Estimated by a model fitted to DFT

At the surrogate r2SCAN+rVV10 level, P63/mmc Hf(10-11) on Cmce CoGe2(110) shows a work of separation per unit area of 4.3 J/m^2.
At the surrogate r2SCAN+rVV10 level, the P-3m1 ZrTe₂(0001)/P4₂/mmc PtS(101) interface (remark: this method failed a lab check: work of separation) shows a work of separation per unit area of 0.37 J/m^2.
According to surrogate r2SCAN+rVV10, the Im-3m Nb(110)/I4₁/amd ZrSiO₄(110) interface (remark: this method failed a lab check: work of separation) has a work of separation per unit area of 1.72 J/m^2.
According to surrogate r2SCAN+rVV10, Pm-3m NdCd(100) on Fd-3m Si(100) (remark: this method failed a lab check: work of separation) has a work of separation per unit area of 3.77 J/m^2.